Machine-learning estimates for materials that may not exist (not simulated directly)

We ran ML-r2SCAN+rVV10 with HSE06 band edges on Pt3Sn(111) on Sc2O3(110) (bixbyite structure) and found that its electron barrier is 2.87 eV. When Re(0001) on LiF(110) (rock salt structure) is calculated with ML-r2SCAN+rVV10 with HSE06 band edges, the electron barrier is 6.04 eV. We ran ML-r2SCAN+rVV10 with HSE06 band edges on Al(001) on a Ti-terminated PbTiO<sub>3</sub>(100) substrate and found that its electron barrier is 0.39 eV. We ran ML-r2SCAN+rVV10 with HSE06 band edges on Pb(111) on a corundum-structured In<sub>2</sub>O<sub>3</sub>(11−20) substrate and found that its electron barrier is -0.61 eV. When Sn(100) on BaSO4(001) (baryte structure) is calculated with ML-r2SCAN+rVV10 with HSE06 band edges, the electron barrier is 4.18 eV. We ran ML-r2SCAN+rVV10 with HSE06 band edges on Ni(111) on Zr-ended CaZrO3(010) (orthorhombic perovskite structure) and found that its electron barrier is 2.45 eV. We ran ML-r2SCAN+rVV10 with HSE06 band edges on Zr(0001) on a HfGeO<sub>4</sub>(001) substrate and found that its electron barrier is 1.67 eV. When Cu(111) on KBr(110) (rock salt structure) is calculated with ML-r2SCAN+rVV10 with HSE06 band edges, the electron barrier is 2.30 eV. When Rh(001) on a LiF(110) substrate is calculated with ML-r2SCAN+rVV10 with HSE06 band edges, the electron barrier is 6.23 eV. We ran ML-r2SCAN+rVV10 with HSE06 band edges on Rh(111) on a MgF<sub>2</sub>(100) substrate and found that its electron barrier is 3.15 eV. We ran ML-r2SCAN+rVV10 with HSE06 band edges on Pb(001) on a Ta<sub>2</sub>O<sub>5</sub>(111) substrate and found that its electron barrier is 0.87 eV. When CuPd(110) on an Al<sub>2</sub>SiO<sub>5</sub>(101) substrate is calculated with ML-r2SCAN+rVV10 with HSE06 band edges, the electron barrier is 3.18 eV. When Hf(0001) on a Ta<sub>2</sub>O<sub>5</sub>(100) substrate is calculated with ML-r2SCAN+rVV10 with HSE06 band edges, the electron barrier is 0.73 eV. When Al<sub>3</sub>Sc(111) on a corundum-structured In<sub>2</sub>O<sub>3</sub>(0001) substrate is calculated with ML-r2SCAN+rVV10 with HSE06 band edges, the electron barrier is -0.72 eV. We ran ML-r2SCAN+rVV10 with HSE06 band edges on Hf(0001) on a CaWO<sub>4</sub>(001) substrate and found that its electron barrier is 1.00 eV. When Ir(111) on a Si<sub>2</sub>N<sub>2</sub>O(110) substrate is calculated with ML-r2SCAN+rVV10 with HSE06 band edges, the electron barrier is 4.56 eV. We ran ML-r2SCAN+rVV10 with HSE06 band edges on K(110) on a CaTiO<sub>3</sub>(001) substrate and found that its electron barrier is -0.06 eV. When Ni(001) on a Na<sub>2</sub>O(111) substrate is calculated with ML-r2SCAN+rVV10 with HSE06 band edges, the electron barrier is 2.51 eV. When Ni(111) on an AlN(11−20) substrate is calculated with ML-r2SCAN+rVV10 with HSE06 band edges, the electron barrier is 3.10 eV. We ran ML-r2SCAN+rVV10 with HSE06 band edges on Sn(100) on an AlF<sub>3</sub>(10−10) substrate and found that its electron barrier is 1.94 eV. When Li(110) on an YOF(0001) substrate is calculated with ML-r2SCAN+rVV10 with HSE06 band edges, the electron barrier is 1.20 eV. We ran ML-r2SCAN+rVV10 with HSE06 band edges on CuAu(101) on SiO2(111) (α-cristobalite structure) and found that its electron barrier is 5.07 eV. When Pb(001) on an Y<sub>2</sub>Si<sub>2</sub>O<sub>7</sub>(110) substrate is calculated with ML-r2SCAN+rVV10 with HSE06 band edges, the electron barrier is 2.58 eV. When Rh(111) on a Li<sub>3</sub>PO<sub>4</sub>(110) substrate is calculated with ML-r2SCAN+rVV10 with HSE06 band edges, the electron barrier is 4.88 eV.